Learned estimates of DFT results for known or invented materials (not simulated directly)

P63/m AcBr3(10-10) on P63cm GdInO3(11-20) / ML-r2SCAN+rVV10 with HSE06 band edges (remark: 4f levels left out) / valence band discontinuity ΔE<sub>v</sub> (positive if higher in AcBr<sub>3</sub>) 0.04 eV
I-42d CuBS2(110) on I-42d AgAlSe2(103) / ML-r2SCAN+rVV10 with HSE06 band edges / valence band discontinuity ΔE<sub>v</sub> (positive if higher in CuBS<sub>2</sub>) 0.13 eV
P-6m2 GaSe(0001) on I23 Bi12GeO20(100) / ML-r2SCAN+rVV10 with HSE06 band edges / valence band discontinuity ΔE<sub>v</sub> (positive if higher in GaSe) 0.86 eV
film of Cu<sub>2</sub>CdSnTe<sub>4</sub>(101) [I-42m] on CeO<sub>2</sub>(111) [Fm-3m] / ML-r2SCAN+rVV10 with HSE06 band edges / valence band discontinuity ΔE<sub>v</sub> (positive if higher in Cu<sub>2</sub>CdSnTe<sub>4</sub>) 2.38 eV
film of Hg<sub>2</sub>GeSe<sub>4</sub>(001) [I-4] on CoAl<sub>2</sub>O<sub>4</sub>(100) [Fd-3m] / ML-r2SCAN+rVV10 with HSE06 band edges / valence band discontinuity ΔE<sub>v</sub> (positive if higher in Hg<sub>2</sub>GeSe<sub>4</sub>) 0.92 eV
film of NaAlF<sub>4</sub>(010) [Cmcm] on InGa<sub>3</sub>N<sub>4</sub>(010) [Cm] [wurtzite (11-20)] / ML-r2SCAN+rVV10 with HSE06 band edges / valence band discontinuity ΔE<sub>v</sub> (positive if higher in NaAlF<sub>4</sub>) -4.57 eV
film of MgI<sub>2</sub>(0001) [P-3m1] on AlInP<sub>2</sub>(100) [P-4m2] [zincblende (110)], coincidence cell 3 / ML-r2SCAN+rVV10 with HSE06 band edges / valence band discontinuity ΔE<sub>v</sub> (positive if higher in MgI<sub>2</sub>) -1.12 eV
film of BaO<sub>2</sub>(001) [I4/mmm] on CaF<sub>2</sub>(110) [Fm-3m] / ML-r2SCAN+rVV10 with HSE06 band edges / valence band discontinuity ΔE<sub>v</sub> (positive if higher in BaO<sub>2</sub>) 3.78 eV
F-43m CdTe(110) on Fm-3m KCl(100), fit 3 / ML-r2SCAN+rVV10 with HSE06 band edges / valence band discontinuity ΔE<sub>v</sub> (positive if higher in CdTe) 2.55 eV
film of Ba<sub>2</sub>ZrS<sub>4</sub>(001) [I4/mmm] on LaSF(101) [P4/nmm], coincidence cell 3 / ML-r2SCAN+rVV10 with HSE06 band edges / valence band discontinuity ΔE<sub>v</sub> (positive if higher in Ba<sub>2</sub>ZrS<sub>4</sub>) 0.48 eV
film of BaTiO<sub>3</sub>(110) [P4mm] on Al<sub>2</sub>O<sub>3</sub>(100) [C2/m] / ML-r2SCAN+rVV10 with HSE06 band edges / valence band discontinuity ΔE<sub>v</sub> (positive if higher in BaTiO<sub>3</sub>) -0.57 eV
film of GdAlO<sub>3</sub>(110) [Pnma] on CuAlS<sub>2</sub>(110) [I-42d] / ML-r2SCAN+rVV10 with HSE06 band edges (remark: 4f levels left out) / valence band discontinuity ΔE<sub>v</sub> (positive if higher in GdAlO<sub>3</sub>) -2.93 eV
film of MgGeN<sub>2</sub>(010) [Pna2<sub>1</sub>] on AlInAs<sub>2</sub>(112) [P-4m2] [zincblende (110)] / ML-r2SCAN+rVV10 with HSE06 band edges / valence band discontinuity ΔE<sub>v</sub> (positive if higher in MgGeN<sub>2</sub>) -1.79 eV
Fm-3m Ba2MgWO6(100) on P212121 ZnO2H2(101) / ML-r2SCAN+rVV10 with HSE06 band edges / valence band discontinuity ΔE<sub>v</sub> (positive if higher in Ba<sub>2</sub>MgWO<sub>6</sub>) 0.80 eV
film of GeTe(111) [Fm-3m] on UO<sub>3</sub>(100) [Pm-3m] / ML-r2SCAN+rVV10 with HSE06 band edges / valence band discontinuity ΔE<sub>v</sub> (positive if higher in GeTe) 2.25 eV
film of CuBSe<sub>2</sub>(110) [I-42d] on TbVO<sub>4</sub>(110) [I4<sub>1</sub>/amd] / ML-r2SCAN+rVV10 with HSE06 band edges (remark: 4f levels left out) / valence band discontinuity ΔE<sub>v</sub> (positive if higher in CuBSe<sub>2</sub>) 3.56 eV